Approximate values: calculated results with some random noise added.

For a native O interstitial complexed with Si on the Al site in alpha-aluminium oxide, the metastable (-2/-3) defect level below the bottom of the conduction band at the approximate HSE06 level of theory is about 0.66 eV.
The table lists the approximate r2SCAN monovacancy formation energy for the Pd–vacancy pair moving on the Ti sublattice in titanium (P6$_{3}$/mmc, hcp) as about 2.53 eV.
System: boron substituted for germanium or silicon at the interface of Si$_{0.75}$Ge$_{0.25}$ grown on Si(001) (1.69 × 10¹⁴ atoms per square centimeter) (remark: the alloy is an ordered stand-in); functional: approximate HSE06; transfer energy from bulk Si to bulk Si$_{0.75}$Ge$_{0.25}$: about -0.1 eV.
With the approximate r2SCAN functional, the interfacial segregation energy relative to bulk GaN for substitutional P on the N site at the Al$_{0.25}$Ga$_{0.75}$N/GaN(0001) interface (2.85 × 10¹⁴ atoms per square centimeter) works out to about 0.04 eV.
With approximate r2SCAN, the ΔG$_{seg}$ at grain boundaries for Br solute in Co at 550 K is -1.49 eV.
Property: solute segregation energy ΔE$_{seg}$ referenced to a bulk-like site in Si; system: the Si$_{0.5}$Ge$_{0.5}$/Si(001) heterojunction with O incorporated interstitially at the interface (1.69 × 10¹⁴ atoms per square centimeter) (remark: the alloy is an ordered stand-in); approximate HSE06 value: -0.07 eV.
Approximate r2SCAN | Bi in place of Ge or Si at the interface of Si0.75Ge0.25 on Si(110) (1.19×10¹⁴ per cm²) (remark: the alloy is an ordered stand-in) | interfacial segregation energy relative to bulk Si$_{0.75}$Ge$_{0.25}$ | about 0.0 eV
For FeRe deposited on amorphous SiO$_{2}$ (remark: a learned potential made the glass), the ideal work of separation with unrelaxed surfaces expected from approximate r2SCAN is about 1.25 J/m2.
Estimated VBO (Al$_{0.0625}$Ga$_{0.9375}$As − Al$_{0.5}$Ga$_{0.5}$As$_{0.6875}$P$_{0.3125}$) for the AlGaAs (Al content 6.25%)–Al$_{0.5}$Ga$_{0.5}$As$_{0.6875}$P$_{0.3125}$ heterointerface, pseudomorphic on GaAs(001) (approximate HSE06 with spin–orbit coupling): 0.31 eV.
